Note: every value here is a machine-learned estimate of the named method's result; none was calculated or measured. Some random noise has been added.

With the ML-predicted HSE06 functional, the binding energy (positive if they attract) (between neutral defects) for a defect pair of a substitutional bromine atom and an interstitial hafnium atom (Br_Ge–Hf_i) in Ge works out to 2.31 eV.
We report the ML-predicted HSE06 binding energy (positive if they attract) (between neutral defects) for a substitutional Sc dopant paired with a Pt interstitial defect in diamond cubic silicon as 3.4 eV.
We report the ML-predicted HSE06 pairing energy (> 0 is attractive) for neutral defects for S on Si's site next to Sn on Si's site in diamond cubic Si (Fd-3m) as 0.8 eV.
Note on Pt at a substitutional site paired with an O interstitial defect in diamond-cubic Ge: pairing energy (energy cost of separating the pair) for neutral defects with ML-predicted HSE06 is about 0.2 eV.
For the complex binding energy (neutral defects, positive if bound) for substitutional arsenic on the silicon site next to substitutional niobium on the germanium site (As_Si–Nb_Ge) in zincblende Si0.5Ge0.5 (modeled as an ordered alloy), the ML-predicted HSE06 value is 1.1 eV.
For interstitial Li next to interstitial S in diamond-cubic Ge (Fd-3m), the ML-predicted HSE06 binding energy (positive if they attract) (between neutral defects) is 1.2 eV.
ML-predicted HSE06 predicts the incremental binding energy (separate cluster and interstitial minus the combined complex, all neutral) for the defect in Si-I made by adding C at an interstitial site to a vacant site bordered by one Sn in substitutional positions to be 5.2 eV.
For the complex binding energy for neutral defects (energy cost of separating the pair) for a substitutional Au atom neighboring a substitutional Te atom (Au_Ge–Te_Ge) in Ge (germanium), the ML-predicted HSE06 value is about 1.6 eV.
Based on ML-predicted HSE06, the binding energy for neutral defects (positive if bound) for a Cr dopant on a Ge site next to a Sc dopant on a Ge site in zinc-blende Si0.5Ge0.5 (compositionally ordered alloy) is estimated at 0.7 eV.
The ML-predicted HSE06 number for the stepwise interstitial binding energy of diamond cubic elemental silicon (Fd-3m) containing a single Ni interstitial attached to the vacancy-dopant cluster Be3V (remark: all defects neutral) is 1.7 eV.
ML-predicted HSE06 trap binding energy (last interstitial only, all species neutral, positive if trapped) for a cluster of four Be substituted next to a vacancy in Ge after capturing interstitial Cl: 6.0 eV.
Going by ML-predicted HSE06, the E_bind (energy released on pairing) for neutral defects for Mo_i–Br_Si in diamond cubic silicon should be 1.7 eV.
System: the dopant-decorated vacancy In3GaV in diamond-cubic Ge (Fd-3m) (remark: all defects neutral); functional: ML-predicted HSE06; cumulative binding energy: about 4.1 eV.
